Estimates, from a fitted model

# ML-estimated heat conductivity [W/m·K]
CoYF5: 2.12
ZnS0.01O0.99: 30.1
Sr3Cd2Br6Cl4: 0.69
NbCu3Se0.47S3.53 (P-43m): 2.96
BaAl2SiSe6 (R3): 0.73
CrGeSe3: 2.78
Bi4Ru3Sc3 (I-43d): 2.57
Nb2PdS6: 13.0